Estimates for ideal, clean interfaces

- D0a Cu3Al(001)/hexagonal Re(10-11) stack: ML-r2SCAN+rVV10 work of separation 4.3 J/m²